Estimates for ideal, clean interfaces

## hexagonal LiPd(10-10) on hexagonal Nb3Se4(10-10)
ML-estimated r2SCAN+rVV10 results
work of separation per unit area: 1.7 J/m^2